# Values estimated by a neural network for materials that may not exist (not calculations)

[ML-HSE06+SOC] In0.375Al0.4375Ga0.1875As/In0.8125Ga0.1875As0.125P0.875 heterojunction on In0.25Al0.75P(001) (remark: this method failed a lab check): valence band offset E_v(In0.375Al0.4375Ga0.1875As) − E_v(In0.8125Ga0.1875As0.125P0.875) = 0.18 eV
[ML-HSE06+SOC] ZnxMg1−xSe (x = 0.6875)/InP heterojunction on Al0.875Ga0.125As(110) (remark: this method failed a lab check): valence band offset E_v(Zn0.6875Mg0.3125Se) − E_v(InP) = -0.91 eV
[ML-HSE06+SOC] Zn0.4375Cd0.5625Se/InAs on GaSb(001) (remark: this method failed a lab check): valence band offset E_v(Zn0.4375Cd0.5625Se) − E_v(InAs) = -0.68 eV
[ML-HSE06+SOC] InxGa1−xN (x = 0.125)/In0.375Al0.5625Ga0.0625N heterojunction on GaN(0001) (remark: this method failed a lab check): valence band offset E_v(In0.125Ga0.875N) − E_v(In0.375Al0.5625Ga0.0625N) = 0.05 eV
[ML-HSE06+SOC] InxGa1−xAs (x = 0.6875)/In0.5Al0.0625Ga0.4375As heterojunction on InP(001) (remark: this method failed a lab check): valence band offset E_v(In0.6875Ga0.3125As) − E_v(In0.5Al0.0625Ga0.4375As) = 0.08 eV
[ML-HSE06+SOC] Si1−xGex (x = 0.4375)/Si1−xGex (x = 0.21875) heterojunction on Si0.875Sn0.125(110) (remark: this method failed a lab check): valence band offset E_v(Si0.5625Ge0.4375) − E_v(Si0.78125Ge0.21875) = 0.13 eV
[ML-HSE06+SOC] InxAl1−xP (x = 0.625)/GaP1−xSbx (x = 0.4375) heterojunction on GaAs(001) (remark: this method failed a lab check): valence band offset E_v(In0.625Al0.375P) − E_v(GaP0.5625Sb0.4375) = -0.93 eV
[ML-HSE06+SOC] InxGa1−xP (x = 0.5)/Si1−xGex (x = 0.15625) heterojunction on AlAs(110) (remark: this method failed a lab check): valence band offset E_v(In0.5Ga0.5P) − E_v(Si0.84375Ge0.15625) = -0.44 eV
[ML-HSE06+SOC] Si0.9375Ge0.03125Sn0.03125/Si0.25Ge0.75 on Ge(110) (remark: this method failed a lab check): valence band offset E_v(Si0.9375Ge0.03125Sn0.03125) − E_v(Si0.25Ge0.75) = -0.34 eV
[ML-HSE06+SOC] InxGa1−xP (x = 0.5)/Si1−xGex (x = 0.25) heterojunction on Si0.93Ge0.07(110) (remark: this method failed a lab check): valence band offset E_v(In0.5Ga0.5P) − E_v(Si0.75Ge0.25) = -0.15 eV
[ML-HSE06+SOC] Ge/In0.4375Al0.5625As0.4375Sb0.5625 on GaSb(001) (remark: this method failed a lab check): valence band offset E_v(Ge) − E_v(In0.4375Al0.5625As0.4375Sb0.5625) = 0.65 eV
[ML-HSE06+SOC] MgSe1−xTex (x = 0.25)/AlxGa1−xSb (x = 0.625) heterojunction on AlAs0.3125Sb0.6875(001) (remark: this method failed a lab check): valence band offset E_v(MgSe0.75Te0.25) − E_v(Al0.625Ga0.375Sb) = -1.86 eV
[ML-HSE06+SOC] InxGa1−xAs (x = 0.25)/Al0.5625Ga0.4375As0.625P0.375 heterojunction on GaAs(001) (remark: this method failed a lab check): valence band offset E_v(In0.25Ga0.75As) − E_v(Al0.5625Ga0.4375As0.625P0.375) = 0.54 eV
[ML-HSE06+SOC] CdS1−xSex (x = 0.625)/In0.3125Al0.375Ga0.3125As0.6875Sb0.3125 heterojunction on GaSb(001) (remark: this method failed a lab check): valence band offset E_v(CdS0.375Se0.625) − E_v(In0.3125Al0.375Ga0.3125As0.6875Sb0.3125) = -1.16 eV
[ML-HSE06+SOC] In0.875Ga0.125As0.375P0.625/Al0.3125Ga0.6875As0.5Sb0.5 heterojunction on InP(001) (remark: this method failed a lab check): valence band offset E_v(In0.875Ga0.125As0.375P0.625) − E_v(Al0.3125Ga0.6875As0.5Sb0.5) = -0.48 eV
[ML-HSE06+SOC] In0.125Al0.5625Ga0.3125N/MgxZn1−xO (x = 0.375) heterojunction on Cd0.125Zn0.875O(0001) (remark: this method failed a lab check): valence band offset E_v(In0.125Al0.5625Ga0.3125N) − E_v(Mg0.375Zn0.625O) = 0.08 eV
[ML-HSE06+SOC] AlP/InxAl1−xAs (x = 0.875) heterojunction on GaSb(001) (remark: this method failed a lab check): valence band offset E_v(AlP) − E_v(In0.875Al0.125As) = -0.32 eV
[ML-HSE06+SOC] In0.75Ga0.25As0.625P0.375/InxGa1−xAs (x = 0.875) heterojunction on GaAs(110) (remark: this method failed a lab check): valence band offset E_v(In0.75Ga0.25As0.625P0.375) − E_v(In0.875Ga0.125As) = -0.26 eV
[ML-HSE06+SOC] InAs0.8125P0.1875/In0.5Al0.5As on InP(001) (remark: this method failed a lab check): valence band offset E_v(InAs0.8125P0.1875) − E_v(In0.5Al0.5As) = 0.32 eV
[ML-HSE06+SOC] ZnS1−xTex (x = 0.4375)/ZnxMg1−xS (x = 0.4375) heterojunction on ZnSe(001) (remark: this method failed a lab check): valence band offset E_v(ZnS0.5625Te0.4375) − E_v(Zn0.4375Mg0.5625S) = 1.61 eV
[ML-HSE06+SOC] In0.6875Ga0.3125As0.125P0.875/Al0.375Ga0.625P0.9375Sb0.0625 heterojunction on GaAs(110) (remark: this method failed a lab check): valence band offset E_v(In0.6875Ga0.3125As0.125P0.875) − E_v(Al0.375Ga0.625P0.9375Sb0.0625) = 0.10 eV
[ML-HSE06+SOC] Si1−xGex (x = 0.90625)/In0.625Al0.25Ga0.125As0.3125P0.6875 heterojunction on GaAs(001) (remark: this method failed a lab check): valence band offset E_v(Si0.09375Ge0.90625) − E_v(In0.625Al0.25Ga0.125As0.3125P0.6875) = 0.81 eV
[ML-HSE06+SOC] InxAl1−xAs (x = 0.8125)/InxAl1−xAs (x = 0.25) heterojunction on GaAs(110) (remark: this method failed a lab check): valence band offset E_v(In0.8125Al0.1875As) − E_v(In0.25Al0.75As) = 0.52 eV
[ML-HSE06+SOC] Al0.1875Ga0.8125As0.5625Sb0.4375/Cd0.9375Mg0.0625S0.75Te0.25 on GaSb(110) (remark: this method failed a lab check): valence band offset E_v(Al0.1875Ga0.8125As0.5625Sb0.4375) − E_v(Cd0.9375Mg0.0625S0.75Te0.25) = 1.14 eV